# Estimates from a network trained on simulations for materials that may not exist

[ML-r2SCAN+U and HSE06] MnSnO3 [R-3]: static εr = 12
[ML-r2SCAN] SrPdCuSn2 [I-4m2]: estimated energy band gap = 0.0 eV
[ML-evGW0] Al32 Ni1 Sb32 [Cmc2_1, orthorhombic]: estimated energy band gap = 1.3 eV
[ML-r2SCAN with HSE06's shift] amorphous Y41Si39Al20 oxynitride with 18% N (remark: a learned potential made the glass; this method failed a lab check): estimated Tauc optical gap = 5.0 eV
[ML-r2SCAN+rVV10] melt-quenched amorphous (HfO2)0.632(B2O3)0.17(SrO)0.199 (remark: a learned potential made the glass): density (d) = 6.7 g/cm3
[ML-r2SCAN+rVV10 with HSE06 band edges] Lu2SiO5(10-1)/Si2CN4(100) junction: hole barrier from Lu2SiO5 into Si2CN4 = -1.1 eV
[ML-r2SCAN] O11 Rb1 Ta3 U1 [C2/c, monoclinic]: valence-band hole effective mass = 4 m_0
[ML-r2SCAN] ordered LaGe0.5Si1.5(010) slab [Fmmm, orthorhombic]: E_vac − EF = 3.8 eV
[ML-r2SCAN] Sc3Pt on amorphous HfO2 (remark: a learned potential made the glass; this method failed a lab check): effective work function of the metal on the dielectric = 3.3 eV
[ML-r2SCAN+rVV10 with HSE06 band edges] Sb(0001) bonded to MgGa2O4(001): electron Schottky barrier = 1.9 eV
[ML-r2SCAN+rVV10 with HSE06 band edges] SrTiO3(110)/InP(100) junction, fit 2: hole barrier from SrTiO3 into InP = -2.5 eV
[ML-r2SCAN+rVV10 with HSE06 band edges] Bi(0001) bonded to Na2O(110): electron Schottky barrier = 1.2 eV
[ML-r2SCAN+rVV10 with HSE06 band edges] P63/mmc Zr(10-11) on R3m BaTiO3(11-20) (remark: this method failed a lab check): electron Schottky barrier = 0.2 eV
[ML-r2SCAN+rVV10] H10 N12(21-1) slab [P2_1/c, monoclinic]: γ_surf = 0.2 J/m²
[ML-r2SCAN with HSE06 band edges] CaFe2O4-type strontium indate, Sr-on-In antisite defect (Sr_In) (remark: further charges may be stable): charge-state transition level (0/−) referenced to the VBM = 1.0 eV
[an ML model of a dielectric-dependent hybrid + spin-orbit coupling] SrSnO3–KTaO3 heterointerface, (001) orientation, at the in-plane lattice constant of YAl0.25Lu0.75O3 (remark: this method failed a lab check): electron barrier from SrSnO3 into KTaO3 = -0.2 eV
[ML-r2SCAN+rVV10 with HSE06 band edges] P-4m2 AlInP2(100) [zincblende (110)] on I-4 ZnAl2Se4(100): hole barrier from AlInP2 into ZnAl2Se4 = 0.8 eV
[ML-r2SCAN] Fe3 In2 Rh1(101) slab [Pmmm, orthorhombic]: E_vac − EF = 4.3 eV
[ML-r2SCAN with HSE06's shift] melt-quenched amorphous Te44Se56 (remark: a learned potential made the glass; this method failed a lab check): estimated Tauc optical gap = 0.8 eV
[ML-r2SCAN] Ca1 La6 Rh4 [P1, triclinic]: plasma frequency = 1.7 eV
[ML-r2SCAN] InIr/amorphous HfO2 interface, with 4.5 interfacial O atoms per nm² (remark: a learned potential made the glass): unrelaxed work of adhesion = 2.6 J/m²
[ML-r2SCAN+rVV10] C20H22N4O6S2 [P-1, triclinic]: rigidity modulus = 6 GPa
[ML-r2SCAN] P2 Rh4 Zr1(310) slab [P4_2/mnm, tetragonal]: E_vac − EF = 4.5 eV
[ML-r2SCAN+U and HSE06] La2 Mo2 O7 [I4_1/a, tetragonal]: static εr = 27